compound	theory	remark	E$_{c}$ − E$_{F}$ at the interface [eV]
PdBi$_{2}$/1L PtS$_{2}$ junction	ML-r²SCAN+rVV10 with HSE06 band edges	this method failed a lab check	0.61
CoSi$_{2}$ (111)/1L HfS$_{2}$ junction	ML-r²SCAN+rVV10 with HSE06 band edges	this method failed a lab check	0.37